Values estimated by a neural network for known or invented materials (not simulated directly)

With ML-r2SCAN with HSE06 band edges, we obtain for the N(O) defect in columbite MgNb2O6 (remark: further charges may be stable) a (0/-1) acceptor level above the valence band of 2.0 eV.
Calculations on C on H's site in C13H16N2O2S in P-1 with ML-HSE06 hybrid DFT (remark: further charges may be stable) yield a (0/-1) acceptor level above the valence band of 2.9 eV.
With ML-DD-RSH-CAM, we obtain for the V(Bi) defect in BiLuNi in F-43m (remark: further charges may be stable) a (0/-1) acceptor level above the valence band of 0.1 eV.
Calculations on the Te(Hf) defect in ordered Hf0.875Zr0.125O2 in P-1 with ML-r2SCAN with HSE06 band edges (remark: further charges may be stable) yield a (0/-1) acceptor level above the valence band of 4.0 eV.
Calculations on the As(S) defect in AgAsGa2S2 in I-4m2 with ML-DD-RSH-CAM (remark: further charges may be stable) yield a (0/-1) acceptor level above the valence band of 1.2 eV.
Calculations on the F(O) defect in C9H18N4O6 in P1 with ML-r2SCAN with HSE06 band edges (remark: further charges may be stable) yield a (0/-1) acceptor level above the valence band of 4.1 eV.
Calculations on V on Si's site in Ba2MgSi2O7 in C2/c with ML-r2SCAN with HSE06 band edges (remark: further charges may be stable) yield a (0/-1) acceptor level above the valence band of 4.9 eV.
Calculations on vanadium replacing Si in AsBePSi in Cc with ML-r2SCAN with HSE06 band edges (remark: further charges may be stable) yield a (0/-1) acceptor level above the valence band of 0.8 eV.
Calculations on the P(Se) defect in InSe3Si in P-31m with ML-r2SCAN+rVV10 with HSE06 band edges (remark: further charges may be stable) yield a (0/-1) acceptor level above the valence band of 0.7 eV.
With ML-r2SCAN with HSE06 band edges, we obtain for the Se(Ga) defect in Ga4Se3 in Pnnm (remark: further charges may be stable) a (0/-1) acceptor level above the valence band of 0.3 eV.
Calculations on Co on Nb's site in LaNbO4 in I41/a with ML-DD-RSH-CAM (remark: further charges may be stable) yield a (0/-1) acceptor level above the valence band of 2.1 eV.
Calculations on the C(P) defect in BP in P6_3mc with ML-HSE06 hybrid DFT (remark: further charges may be stable) yield a (0/-1) acceptor level above the valence band of 0.1 eV.